Predictions of a model fitted to DFT for materials that may not exist (not calculations).

[ML-DFT-r2SCAN] YCoVGa2 (P4/mmm): Young's modulus E = 145 GPa